Compound & Space group & System & Method & Remark & Result \\
\hline
F-43m AgI(111)A on Pnma SnSe(100), fit 2 & - & - & ML-r2SCAN+rVV10 with HSE06 band edges & - & valence offset (film less substrate) -0.52 eV \\
SrZn$_{3}$O$_{4}$ & No. 8 & Vac$_{\mathrm{Zn}}$, in the growth that favours it most & ML-r2SCAN with HSE06 band edges & further charges may be stable & formation energy with Fermi level in mid gap 2.87 eV \\
BiSc0.25Al0.75O3/CaTi0.75Sn0.25O3 interface on a (001) LaGaO3 substrate & - & - & an ML model of a dielectric-dependent hybrid with spin–orbit coupling & this method failed a lab check & electron barrier from the first layer into the second 0.15 eV \\
EuZn$_{2}$P$_{2}$ & No. 164 & (01$\bar{1}$3) surface & ML-r2SCAN meta-GGA & - & work function 3.33 eV \\